Estimates from a network trained on simulations for known or invented materials (not first-principles results):

We ran ML-r2SCAN on NiSi2 on InAs(001) and found that its interface energy is 1.00 J/m².
When amorphous Al56Si22Zr13Sc9 oxide is calculated with ML-r2SCAN+rVV10 (remark: a learned potential made the glass), the Young's modulus is 123 GPa.
We ran ML-r2SCAN on neutral Vac_O in Cd1 O1 Pr1 Sb1 (P4/nmm) (O-rich) and found that its defect formation energy is 6.31 eV.
We ran ML-r2SCAN on Bi1 O4 Sr1 (I4₁/a) (remark: without LO-TO splitting) and found that its top optical phonon is 701 cm⁻¹.
When F-43m AlAs(100) on R-3 La4Ti3O12(10-14) is calculated with ML-r2SCAN+rVV10 with HSE06 band edges, the valence offset (film less substrate) is 3.18 eV.
We ran ML-HSE06 with spin-orbit coupling where it matters, averaged at 300 K, over all directions on C2 Cs1 O6 Pr1 (P1̄) and found that its mean hole mass in HSE06 is 5.2 mₑ.
We ran ML-HSE06 with spin–orbit coupling on MgS0.3125Se0.6875/Al0.8125Ga0.1875Sb on GaAs(001) (remark: this method failed a lab check) and found that its electron barrier from the first layer into the second is -0.18 eV.
When non-crystalline Si₀.₆₁Ta₀.₃Al₀.₀₉O₁.₆₉₂N₀.₂₇₅ is calculated with an ML model of a learned potential, the density is 3.93 g/cm³.
We ran ML-r2SCAN+rVV10 with HSE06 band edges on TiAl(101) deposited on YF₃(010) (remark: this method failed a lab check) and found that its electron barrier is 3.06 eV.
We ran ML-r2SCAN+rVV10 on Th3Au3Sb4 (I-43d) and found that its bulk modulus is 106 GPa.
When Pbca ZnSb(010) on P-3m1 Ta2C(0001) is calculated with ML-r2SCAN+rVV10 (remark: this method failed a lab check), the work of separation is 2.87 J/m².
We ran ML-PBE0 on Al_Si in silicon(IV) oxide (P3₂21) (remark: further charges may be stable) and found that its transition level above valence band (+1/0) is 0.36 eV.
We ran ML-r2SCAN+rVV10 on a learned potential's paths on sulfur vacancy diffusion in germanium disulphide (P3̄m1) (ion charge: -2, path: the easiest) and found that its migration barrier is 1.08 eV.
We ran ML-r2SCAN on a learned potential's paths on carbon vacancy diffusion in C₁₀H₁₆CdN₆NiO₂ (C2/c) (ion charge: 1, path: the easiest) and found that its migration barrier is 1.11 eV.
When Mo1 O7 Sn2 (Ibam) is calculated with ML-r2SCAN+rVV10, the mean electron mass is 1.06 electron masses.
When the Sc₅Sn₃/Ge(111) interface is calculated with ML-r2SCAN, the interface energy is -0.30 J/m².